Approximate values: calculated results with some random noise added.

Using approximate r2SCAN+rVV10 with HSE06 band edges, we find that the conduction band offset Ec(CuI) − Ec(SiO2) for F-43m CuI(110)/P3221 SiO2(01-11) is -2.28 eV.
Approximate r²SCAN predicts the metastable (-4/-3) transition level above the valence band for interstitial N next to interstitial N in wurtzite AlN (P63mc) (remark: the host may rearrange around N_i–N_i(-4); N_i–N_i(-4) may not be converged) to be 3.52 eV.
The approximate r2SCAN+rVV10 with HSE06 band edges data give the n-type SBH for Pm-3m YMg(100)/Ia-3d Y3Al5O12(100) (remark: this method failed a lab check: a barrier's change between two metals on one substrate) as 1.14 eV.
Modelling the La_Zr–La_Zr center in HfZrO4 (hafnium zirconate) (Pc, chemically ordered alloy) (remark: La_Zr–La_Zr(0) has rearranged away from the named sites; the host may rearrange around La_Zr–La_Zr(0)) with approximate HSE06, one finds that the (-2/0) transition level above the valence band is about 1.45 eV.
Approximate r2SCAN+rVV10 with HSE06 band edges | P-3m1 Ta2C(01-11)/Pm-3m Mg3NF3(100) (remark: this method failed a lab check: a barrier's change between two metals on one substrate) | n-type SBH | about 2.1 eV
For the Ga_Ge–As_Ge center in diamond-cubic germanium, the approximate HSE06 association energy for neutral pair from neutral constituents (isolated defects minus complex) is 1.32 eV.
The approximate HSE06 number for the shift in band alignment of AlAs with respect to GaAs of interfacial As-site P in the AlAs/GaAs(001) heterostructure (1.56×10¹⁴ atoms/cm²) is about -0.01 eV.
At the approximate HSE06 level, the metastable (-1/0) acceptor level below the conduction band for B on Si's site next to N on O's site in HfSiO4 (I41/amd) is 5.11 eV.
At the approximate HSE06 level, the association energy for neutral pair from neutral constituents (isolated defects minus complex) for the H_i–N_O center in cubic indium sesquioxide is 2.04 eV.
The predicted minimum computed energy of the pair at 4.34 Å relative to the pair at its shortest separation (total charge 0) for the La_Hf–F_O center in polar orthorhombic hafnium dioxide (Pca21), using approximate r²SCAN, is about 0.28 eV.
For Ti2AlC on diamond(001) (remark: this method failed its lab check), we find the approximate r2SCAN with HSE06 band edges n-type SBH to be about 3.5 eV.
Modelling the S_O–In_Hf center in monoclinic hafnium dioxide (remark: a level of In_Hf–S_O may be missing) with approximate r²SCAN, one finds that the metastable acceptor ionization energy (-1/0) is about 1.00 eV.
Going by approximate HSE06, the (-2/-1) double acceptor level below the conduction band for B on Si's site next to Mg on Si's site in alpha-quartz SiO2 (P3221) should be 4.90 eV.
With approximate dielectric-dependent hybrid with spin–orbit coupling, the conduction band offset Ec(CaHfO3) − Ec(Ca0.5Pb0.5GeO3) for Ca0.5Pb0.5GeO3/CaHfO3 on LaGaO3(001) (remark: this method failed a lab check: barrier for electrons) is about 3.97 eV.
Modelling Cl diffusing interstitially in LiTaO3 (lithium metatantalate) (R3c, rhombohedral, 1+ charge state) with approximate r²SCAN, one finds that the migration barrier in all three dimensions is about 1.23 eV.
With approximate HSE06, the association energy for neutral pair from neutral constituents (isolated defects minus complex) for B on C's site next to B on Si's site in 4H-SiC (P63mc) is 1.80 eV.
